Approximate values: calculated results with some random noise added.

The predicted binding energy (positive if they attract) (between neutral defects) for Sr_Hf–C_O in ordered Hf0.5Zr0.5O2 (Pc, modeled as an ordered alloy), using approximate hybrid DFT (HSE06), is 5.2 eV.
The table lists the approximate hybrid DFT (HSE06) binding energy (positive if they attract) (between neutral defects) for H_i–Mg_Al in θ-aluminum oxide (C2/m) as 5.82 eV.
The approximate hybrid DFT (HSE06) result for the binding energy (positive if they attract) (between neutral defects) of a vacancy of Ga next to a vacancy of P in zinc-blende GaP (F-43m) (remark: v_Ga can rearrange into a lower defect; v_P can rearrange into a lower defect) is 2.8 eV.
Modelling H_i–Al_Hf in monoclinic hafnia (P21/c) with approximate hybrid DFT (HSE06), one finds that the binding energy (positive if they attract) (between neutral defects) is about 5.3 eV.
For Si_Ga–Be_Ga in CuAu-type In0.5Ga0.5As (modeled as an ordered alloy) (remark: Be_Ga–Si_Ga(0) can rearrange into a lower defect), we find the approximate hybrid DFT (HSE06) binding energy (positive if they attract) (between neutral defects) to be 1.12 eV.
The entry for V_S–Cl_S in cubic zinc sulphide (remark: the host may rearrange around Cl_S–v_S(0)) records the approximate hybrid DFT (HSE06) binding energy (positive if they attract) (between neutral defects) as 0.63 eV.
Estimated binding energy (positive if they attract) (between neutral defects) for As on Si's site next to interstitial C in 4H-SiC (P63mc) (approximate hybrid DFT (HSE06)): 0.96 eV.
Entry for O_i–C_i in 4H-silicon carbide (P63mc): approximate hybrid DFT (HSE06) binding energy (positive if they attract) (between neutral defects) = about 2.69 eV.
Checked the approximate hybrid DFT (HSE06) binding energy (positive if they attract) (between neutral defects) for V_La–Al_La in hexagonal lanthana (remark: the host may rearrange around Al_La–v_La(0); Al_La–v_La can rearrange into a lower defect; the host may rearrange around v_La(0)) and got about 0.37 eV.
Note that the approximate hybrid DFT (HSE06) binding energy (positive if they attract) (between neutral defects) for C on Ge's site next to Si on Ge's site in diamond-cubic Ge (Fd-3m) is -0.10 eV.
Method: approximate hybrid DFT (HSE06); property: binding energy (positive if they attract) (between neutral defects); structure: F_O–Ca_Al in α-aluminum oxide (R-3c); value: 7.96 eV.
The entry for Mg_Si–B_Si in 4H-silicon carbide (remark: B_Si–Mg_Si can rearrange into a lower defect) records the approximate hybrid DFT (HSE06) binding energy (positive if they attract) (between neutral defects) as about 0.8 eV.
We report the approximate hybrid DFT (HSE06) binding energy (positive if they attract) (between neutral defects) for N_Ge–Al_Ge in germanium (Ge) as about 1.44 eV.
Result for O_F–O_F in α-calcium fluoride, approximate hybrid DFT (HSE06) level, binding energy (positive if they attract) (between neutral defects): 1.5 eV.
